crystal	theory	unrelaxed work of separation [J/m²]
1L-PtS<sub>2</sub> in contact with 1T-TaS<sub>2</sub>	ML-r2SCAN+rVV10	0.3
1L-Bi<sub>2</sub>Te<sub>3</sub> in contact with Re(10-10)	ML-r2SCAN+rVV10	3.3
1L-GaS in contact with PdBi<sub>2</sub>	ML-r2SCAN+rVV10	0.3
1L-BiOCl in contact with Fe(110)	ML-r2SCAN+rVV10	0.6
1L-PbI<sub>2</sub> in contact with W(111)	ML-r2SCAN+rVV10	0.7
monolayer SnS on TaSe2	ML-r2SCAN+rVV10	0.4
1L-GeS in contact with WSi<sub>2</sub>(110)	ML-r2SCAN+rVV10	1.6
1L-HfS<sub>2</sub> in contact with Ta(110)	ML-r2SCAN+rVV10	2.5
monolayer phosphorene on Y(10-10)	ML-r2SCAN+rVV10	4.5
1L-InSe in contact with NiSi<sub>2</sub>(110)	ML-r2SCAN+rVV10	0.3
1L-GaTe in contact with ZrC(100)	ML-r2SCAN+rVV10	0.4
1L-BiOCl in contact with Al(100)	ML-r2SCAN+rVV10	0.2
monolayer GeS on ZrSiTe	ML-r2SCAN+rVV10	0.3
1L-ZrS<sub>3</sub> in contact with AuIn<sub>2</sub>(111)	ML-r2SCAN+rVV10	0.4
1L-MoTe<sub>2</sub> in contact with Zr(10-10)	ML-r2SCAN+rVV10	1.8
1L-GaS in contact with Td-WTe<sub>2</sub>	ML-r2SCAN+rVV10	0.2
1L-HfSe<sub>2</sub> in contact with Pd(110)	ML-r2SCAN+rVV10	1.4
monolayer GeS on In(001)	ML-r2SCAN+rVV10	0.5
1L-PbI<sub>2</sub> in contact with Ir(100)	ML-r2SCAN+rVV10	1.7
monolayer GeS on Rh(100)	ML-r2SCAN+rVV10	3.8
1L-SnO in contact with Mg(0001)	ML-r2SCAN+rVV10	0.3
1L-WS<sub>2</sub> in contact with Cr(100)	ML-r2SCAN+rVV10	2.3
1L-MoS<sub>2</sub> in contact with ZrTe<sub>2</sub>	ML-r2SCAN+rVV10	0.3
1L-SnSe in contact with WSi<sub>2</sub>(110)	ML-r2SCAN+rVV10	1.5
monolayer PbI2 on Ta2Se	ML-r2SCAN+rVV10	0.2
1L-Bi<sub>2</sub>Se<sub>3</sub> in contact with ZrSiSe	ML-r2SCAN+rVV10	0.3
1L-h-BN in contact with NbS<sub>2</sub>	ML-r2SCAN+rVV10	0.3
1L-PbI<sub>2</sub> in contact with Ni(100)	ML-r2SCAN+rVV10	1.8
1L-MoSSe (S side down) in contact with NbSe<sub>2</sub>	ML-r2SCAN+rVV10	0.3
1L-WS<sub>2</sub> in contact with VTe<sub>2</sub>	ML-r2SCAN+rVV10	0.3
1L-TiS<sub>3</sub> in contact with HfN(100)	ML-r2SCAN+rVV10	3.5